Surrogate-model predictions

GeO₂ (P4₂/mnm), N–vacancy pair moving on the O sublattice, rutile, triply positive
functional: ML-DFT-r2SCAN
migration barrier: 2.22 eV

SiC (F-43m), Y migration by the vacancy mechanism, 3C, on Si's site, paired with a vacancy of Si, charge 0
functional: ML-predicted DFT-HSE06
migration barrier: 5.65 eV

TiO₂ (P4₂/mnm), diffusion of interstitial Fe, rutile, triply positive
functional: ML-estimated DFT-HSE06
migration barrier: 1.3 eV

AlN, Te–vacancy pair moving on the N sublattice, doubly positive
functional: estimated DFT-r2SCAN
migration barrier: 4.76 eV